# Learned estimates of DFT results for real and hypothetical materials

Calculations on MoO2(010) with a Bi(0001) overlayer with ML-r2SCAN+rVV10 (remark: this method failed a lab check) yield a work of separation of 0.37 J/m².

Calculations on Li3PO4(010) with an AgMg(110) overlayer with ML-r2SCAN+rVV10 (remark: this method failed a lab check) yield a work of separation of 0.49 J/m².

Calculations on Na2O(110) with a Re(0001) overlayer with ML-r2SCAN+rVV10 (remark: this method failed a lab check) yield a work of separation of 1.34 J/m².

With ML-r2SCAN+rVV10, we obtain for Ta-terminated Ta2N(0001) with a Li(110) overlayer (remark: this method failed a lab check) a work of separation of 2.40 J/m².

Calculations on WSi-terminated W5Si3(110) with an Au(001) overlayer with ML-r2SCAN+rVV10 (remark: this method failed a lab check) yield a work of separation of 3.44 J/m².

With ML-r2SCAN+rVV10, we obtain for SrMoO4(112) with an Au(111) overlayer (remark: this method failed a lab check) a work of separation of 0.52 J/m².

Calculations on NbO(110) with a Ni(001) overlayer with ML-r2SCAN+rVV10 (remark: this method failed a lab check) yield a work of separation of 3.51 J/m².

With ML-r2SCAN+rVV10, we obtain for LaPO4(010) with a Rh(111) overlayer (remark: this method failed a lab check) a work of separation of 0.77 J/m².

With ML-r2SCAN+rVV10, we obtain for NaTaO3(120) with a Pt(111) overlayer (remark: this method failed a lab check) a work of separation of 0.84 J/m².

With ML-r2SCAN+rVV10, we obtain for Ni(001) on Nb-ended NbB2(0001) (aluminium diboride structure) (remark: this method failed a lab check) a work of separation of 5.61 J/m².

Calculations on Ta-terminated TaB2(0001) with a Mo(110) overlayer with ML-r2SCAN+rVV10 (remark: this method failed a lab check) yield a work of separation of 5.82 J/m².

With ML-r2SCAN+rVV10, we obtain for Cu(111) on N-ended Ti3AlN(001) (antiperovskite structure) (remark: this method failed a lab check) a work of separation of 2.80 J/m².

With ML-r2SCAN+rVV10, we obtain for Li2SiO3(100) with a Pd(001) overlayer (remark: this method failed a lab check) a work of separation of 0.71 J/m².

With ML-r2SCAN+rVV10, we obtain for ZnO(10−10) with a Mo(110) overlayer (remark: this method failed a lab check) a work of separation of 2.34 J/m².

With ML-r2SCAN+rVV10, we obtain for CuPd(110) on Si3N4(10−10) (α-silicon nitride structure) (remark: this method failed a lab check) a work of separation of 2.28 J/m².

Calculations on baddeleyite-type ZrO2(−111) with a Cu3Au(111) overlayer with ML-r2SCAN+rVV10 (remark: this method failed a lab check) yield a work of separation of 0.92 J/m².

With ML-r2SCAN+rVV10, we obtain for Ni2Si(210) with a W(110) overlayer (remark: this method failed a lab check) a work of separation of 4.84 J/m².

With ML-r2SCAN+rVV10, we obtain for rutile-type GeO2(101) with an Au(001) overlayer (remark: this method failed a lab check) a work of separation of 0.93 J/m².

With ML-r2SCAN+rVV10, we obtain for BaF2(110) with a K(110) overlayer (remark: this method failed a lab check) a work of separation of 0.29 J/m².

With ML-r2SCAN+rVV10, we obtain for HfC(001) with a Ta(110) overlayer (remark: this method failed a lab check) a work of separation of 3.47 J/m².

Calculations on CoSi(001) with an Al(111) overlayer with ML-r2SCAN+rVV10 (remark: this method failed a lab check) yield a work of separation of 2.73 J/m².

Calculations on TiAl-terminated Ti3AlN(001) with a Ni(001) overlayer with ML-r2SCAN+rVV10 (remark: this method failed a lab check) yield a work of separation of 4.43 J/m².

With ML-r2SCAN+rVV10, we obtain for WO3(−101) with a RuAl(110) overlayer (remark: this method failed a lab check) a work of separation of 0.90 J/m².

With ML-r2SCAN+rVV10, we obtain for TiC(110) with a Pt(111) overlayer (remark: this method failed a lab check) a work of separation of 4.93 J/m².